compound  space group  case  theory  remark  result
(210)-oriented GaRu3Ag surface  Pm-3m  -  ML-r2SCAN meta-GGA  -  vacuum work function 4.54 eV
Cu3Pd2  I4/mmm  -  ML-r2SCAN meta-GGA  -  ρ(300 K) 2.48 uOhm cm
(201)-oriented magnesium metaborate surface  P42/mbc  -  ML-r2SCAN meta-GGA  -  surface energy per unit area 0.78 J/m²
LiGeB3  Pa-3  -  ML-r2SCAN meta-GGA  without LO-TO splitting  highest optical phonon frequency at Γ 979 cm⁻¹
amorphous Si56P35Al9 oxide  -  -  ML-r²SCAN+rVV10  a learned potential made the glass  formation energy E_f -2.73 eV/atom
amorphous Si83Ta15Sc2 oxynitride with 7% N  -  -  ML-r2SCAN meta-GGA  a learned potential made the glass  estimated electronic gap counting tail states 3.22 eV
Au22Pd3Fe3Sc2  P-42m  -  ML-r2SCAN meta-GGA  -  bulk modulus K 148 GPa
NbNi3 contact to CdZnTe2 (001)  -  -  ML-r²SCAN with HSE06 band edges  this method failed a lab check  Schottky barrier Φ_n 0.86 eV
Al6Cd5O14  Cmc21  -  ML-r2SCAN meta-GGA  -  mean linear CTE at 300 K 3.2 ×10⁻⁶ K⁻¹
Ba0.8Ti0.2O1.2/GaN stack  -  -  ML-r²SCAN with hybrid band edges  a learned potential made the glass; this method failed a lab check  conduction band offset (CBO, Ba0.8Ti0.2O1.2 minus GaN) 1.22 eV
CuErSe2  P3m1  -  ML-HSE06 hybrid DFT  4f levels left out  estimated bandgap energy 2.03 eV
(010)-oriented Nb3B3C surface  Cmcm  -  ML-RPBE  -  adsorption energy of atomic hydrogen at the GGA-RPBE level -0.62 eV
wolfram  Pm-3n  dilute Au dopant  ML-r2SCAN meta-GGA  -  solution enthalpy referenced to the pure solute element 1.41 eV
(100)-oriented CdCu2SiSeS3 surface  P-1  -  ML-r2SCAN meta-GGA  -  surface energy per unit area 0.32 J/m²
Nd (0001) on KPrTe2 (10-14)  -  -  ML-r²SCAN+rVV10 with HSE06 band edges  this method failed a lab check; 4f levels left out  Schottky barrier Φ_n 0.12 eV
Au (111)/NiO (100) junction  -  -  ML-r²SCAN+rVV10  this method failed a lab check  interfacial work of separation 1.16 J/m²
Ni2RuTi  P4/mmm  -  ML-r2SCAN meta-GGA  -  ω_p 4.78 eV
(11-23)-oriented Al7Cd3B12 surface  P31m  -  ML-r2SCAN meta-GGA  -  surface energy per unit area 1.22 J/m²
AlB31N32  P-43m  -  ML-HSE06 hybrid DFT  -  estimated bandgap energy 5.72 eV
Cu5AlO4  Pnna  -  ML-r2SCAN meta-GGA  -  modulus of elasticity in shear 20.5 GPa
AgMg2GaSe4  I-42m  Se vacancy  ML-DD-RSH-CAM  further charges may be stable  charge-state transition level (1-/0) referenced to the VBM 3.06 eV
gallium(III) antimonide  F-43m  Zn-on-Ga substitution (Zn_{Ga})  ML-r²SCAN+rVV10 with HSE06 band edges  further charges may be stable  charge-state transition level (1-/0) referenced to the VBM 0.00 eV
thomsenolite (NaCaAlF6·H2O)  -  -  ML-r2SCAN meta-GGA  -  electron effective mass 0.57 m_e
(100)-oriented SbO2F surface  P21/c  -  ML-r²SCAN+rVV10  -  E_vac − E_VBM 9.44 eV